Properties predicted by machine learning for real and hypothetical materials

At the ML-DFT-PBEsol level, AlLiRuTi (space group P31m) shows a predicted band-gap energy of 0.00 eV.